These calculated values have been blurred a little, so none is exact.

With the approximate r²SCAN functional, the segregation energy (from the interior of GaN) for O in place of N at the interface of In0.25Ga0.75N on GaN(0001) (0.95×10¹⁴ per cm²) works out to about -0.57 eV.
In the approximate r²SCAN description of Pb substituting for Ge or Si at the Ge/Si(110) heterointerface (sheet concentration of 1.59×10¹⁴ atoms/cm²), the segregation energy (from the interior of Si) is about 0.1 eV.
With the approximate HSE06 functional, the segregation energy (from the interior of Si0.75Ge0.25) for Na as an interstitial at the interface of Si on Si0.75Ge0.25(001) (1.66×10¹⁴ per cm²) (remark: the alloy is an ordered stand-in) works out to 0.0 eV.
The segregation energy (from the interior of In0.5Ga0.5As) that approximate r²SCAN assigns to Mg substituting for Al, Ga or In at the In0.5Al0.5As/In0.5Ga0.5As(001) interface (sheet concentration of 1.44×10¹⁴ atoms/cm²) is about 0.1 eV.
In approximate r²SCAN, the segregation energy (from the interior of Si) associated with O as an interstitial at the interface of Si on Si0.75Ge0.25(001) (0.83×10¹⁴ per cm²) (remark: the alloy is an ordered stand-in; a nearly equal site gives another shift) is about -0.06 eV.
According to approximate r²SCAN, the segregation energy (from the interior of Si0.5Ge0.5) for Si0.5Ge0.5 on (111) Si with Zn substitution for either Ge or Si at the interface (sheet concentration of 1.95×10¹⁴ atoms/cm²) (remark: the alloy is an ordered stand-in) equals 0.02 eV.
The approximate r²SCAN number for the segregation energy (from the interior of Si) of Si0.75Ge0.25 on (001) Si with Sb substitution for either Ge or Si at the interface (sheet concentration of 0.84×10¹⁴ atoms/cm²) (remark: the alloy is an ordered stand-in) is about 0.04 eV.
With approximate r²SCAN, the segregation energy (from the interior of GaN) for a substitutional Sc impurity (Al or Ga site) at the Al0.25Ga0.75N/GaN(0001) interface (sheet concentration of 2.85×10¹⁴ atoms/cm²) is about -0.01 eV.
The approximate r²SCAN value of the segregation energy (from the interior of Ge) for interstitial O at the Ge/Si(001) interface (sheet concentration of 1.69×10¹⁴ atoms/cm²) (remark: a nearly equal site gives another shift) is about -1.60 eV.
According to approximate r²SCAN, the segregation energy (from the interior of In0.25Ga0.75N) for a substitutional Zn impurity (Ga or In site) at the In0.25Ga0.75N/GaN(0001) interface (sheet concentration of 2.85×10¹⁴ atoms/cm²) equals 0.03 eV.
[approximate r²SCAN] The segregation energy (from the interior of Ge) for Tl substituting for Ge or Si at the Ge/Si(001) heterointerface (sheet concentration of 1.69×10¹⁴ atoms/cm²) is about 0.1 eV.
Going by approximate HSE06, the segregation energy (from the interior of Si) for N substituting for Ge or Si at the Ge/Si(110) heterointerface (sheet concentration of 1.59×10¹⁴ atoms/cm²) (remark: another sort of site lies lower) should be about -0.17 eV.
Based on approximate r²SCAN, the segregation energy (from the interior of Si0.75Ge0.25) for interstitial Cl at the Si0.75Ge0.25/Si(110) interface (sheet concentration of 1.19×10¹⁴ atoms/cm²) (remark: the alloy is an ordered stand-in) is estimated at about 0.0 eV.
The table lists the approximate r²SCAN segregation energy (from the interior of Al0.25Ga0.75N) for Al0.25Ga0.75N on (0001) GaN with Te substitution for N at the interface (sheet concentration of 2.85×10¹⁴ atoms/cm²) as about -0.3 eV.
